{"formula": "monoclinic Sr5AlGaPd3", "sg": "C2/m", "xc": "ML-r2SCAN meta-GGA", "bare plasma frequency ωpl [eV]": 2.46}
{"formula": "triclinic Cs2Hg2NiBr8", "sg": "P-1", "xc": "ML-r2SCAN+U+rVV10", "hole effective mass [m_0]": 3.6}